{"compound": "MoB2S4", "space_group": "P-6", "method": "ML-r2SCAN+rVV10 and HSE06", "static dielectric constant": 8.1}
{"compound": "tetragonal Bi2O2Se (112) covered by orthorhombic perovskite NdScO3 (100)", "method": "ML-r2SCAN+rVV10 with HSE06 band edges", "remark": "4f levels left out", "valence offset (film less substrate) [eV]": -1.73}